Rough figures, taken from calculations and perturbed at random

formula & symmetry & case & theory & remark & result \\
\hline
InGaZnO4 & - & Ar_i in the 0 charge state, ordered crystalline & approximate r2SCAN & - & migration barrier (along [0 1 0]) 0.77 eV \\
rhombohedral LaAlO3 & - & Ga_i with charge +3 & approximate r2SCAN & - & long-range migration barrier (along [1 2 -1]) 0.78 eV \\
bixbyite In2O3 & - & Zn_In–V_In pair carrying total charge -4 & approximate r2SCAN & The guest and the vacancy have formal charges of one sign, so they may repel, and be kept together only by the definition & activation energy for migration (in all three dimensions) 2.03 eV \\
BN & F-43m & interstitial silver diffusion, zinc-blende, charge 0, unpaired electrons: 1 & approximate r2SCAN & - & migration barrier (in all three dimensions) 2.17 eV \\
HfSiO4 & I41/amd & C migration by the interstitial mechanism, zircon-type, charge -2 & approximate r2SCAN & - & kinetic barrier to long-range diffusion (along [1 0 0]) 1.2 eV \\
ZnTe & - & Hf_int(+2), zinc-blende & approximate HSE06 & - & kinetic barrier to long-range diffusion (in all three dimensions) 1.19 eV \\
ZnS & - & mobile interstitial O in charge state -2, zinc-blende & approximate HSE06 & - & kinetic barrier to long-range diffusion (in all three dimensions) 1.44 eV \\
Sc2O3 & Ia-3 & interstitial Cl [-1], bixbyite & approximate r2SCAN & In r2SCAN a form with the displaced host atom further from the guest, or the host further rearranged, lies up to 0.6 eV below the lowest compact form & migration barrier (in all three dimensions) 2.14 eV \\
C & - & Ar interstitial with charge 0, diamond-cubic & approximate HSE06 & At the highest saddle the closed shell isn't the lowest electronic state & energy barrier for diffusion (excluding formation) (in all three dimensions) 3.21 eV \\
BeO & P63mc & Ga_i in the +1 charge state, wurtzite & approximate r2SCAN & - & energy barrier for diffusion (excluding formation) (within the (0 0 1) plane) 1.37 eV \\
rutile TiO2 & - & Ta on interstitial sites in the +5 charge state & approximate r2SCAN & r2SCAN's barrier changed by -0.34 eV from the smaller supercell to the larger, so it may not be converged in the cell's size; In r2SCAN another form that isn't compact lies up to 0.2 eV below the one that the barrier counts from & migration energy (within the (0 0 1) plane) 1.06 eV \\
rutile SnO2 & - & Ge on Sn moving with a neighbouring V_Sn, q = -4 & approximate r2SCAN & r2SCAN's barrier changed by -0.31 eV from the smaller supercell to the larger, so it may not be converged in the cell's size & energy barrier for diffusion (excluding formation) (in all three dimensions) 2.76 eV \\
MgO & Fm-3m & Li_Mg–V_Mg complex, q = -3, rock-salt & approximate HSE06 & The guest and the vacancy have formal charges of one sign, so they may repel, and be kept together only by the definition & diffusion barrier (in all three dimensions) 1.63 eV \\
ZrSiO4 & I41/amd & interstitial Al in charge state +3, zircon-type & approximate r2SCAN & - & energy barrier for diffusion (excluding formation) (along [0 0 1]) 0.58 eV \\
fluorite CaF2 & - & N_i in charge state +1, unpaired electrons: 2 & approximate r2SCAN & - & diffusion barrier (in all three dimensions) 1.09 eV \\
BAs & - & interstitially diffusing Ar, q = 0, zinc-blende & approximate r2SCAN & - & migration barrier (in all three dimensions) 1.43 eV \\
Y2O3 & Ia-3 & migration of interstitial K, bixbyite, charge +1 & approximate r2SCAN & - & hopping barrier for long-range diffusion (in all three dimensions) 1.97 eV \\
rock-salt TaC & - & N(i) & approximate r2SCAN & - & hopping barrier for long-range diffusion (in all three dimensions) 0.77 eV \\
Y3Al5O12 & Ia-3d & migration of interstitial La, garnet, charge +3 & approximate r2SCAN & r2SCAN's barrier changed by -0.34 eV from the smaller supercell to the larger, so it may not be converged in the cell's size; In r2SCAN a form with the displaced host atom further from the guest, or the host further rearranged, lies up to 0.4 eV below the lowest compact form & activation energy for migration (in all three dimensions) 1.6 eV \\
WSe2 & P63/mmc & interstitial titanium diffusion, bulk 2H, charge +1, unpaired electrons: 3 & approximate r2SCAN & - & energy barrier for diffusion (excluding formation) (within the (0 0 1) plane) 0.9 eV \\
WS2 & P63/mmc & migration of interstitial Mo, bulk 2H, charge +1, unpaired electrons: 5 & approximate HSE06 & r2SCAN's barrier changed by -0.10 eV from the smaller supercell to the larger, so it may not be converged in the cell's size & migration barrier (within the (0 0 1) plane) 0.24 eV \\
wurtzite GaN & - & interstitial W with charge +2, unpaired electrons: 2 & approximate r2SCAN & - & migration barrier (within the (0 0 1) plane) 1.08 eV \\
YOF & R-3m & vacancy-mediated Zr diffusion, rhombohedral, on Y's site, paired with a vacancy of Y, charge -2 & approximate HSE06 & In r2SCAN the search met a form with two or more host atoms on other elements' sites, 3.0 eV under the path's top & activation energy for migration (within the (0 0 1) plane) 2.79 eV \\
La2O3 & P-3m1 & +3 state of Fe(i), hexagonal, unpaired electrons: 5 & approximate HSE06 & The lowest form's or the saddle's largest moves, in the smaller cell and then in HSE06, add up to over 0.8 Å, so HSE06's value is less sure & migration barrier (within the (0 0 1) plane) 1.05 eV \\
GeO2 & P42/mnm & migration of interstitial fluorine, rutile, charge +1 & approximate HSE06 & - & diffusion barrier (along [1 -1 0]) 1.92 eV \\
GaP & - & Ge_Ga bound to a nearest-neighbour Ga vacancy in charge state -2, zinc-blende & approximate r2SCAN & - & migration barrier (in all three dimensions) 2.38 eV \\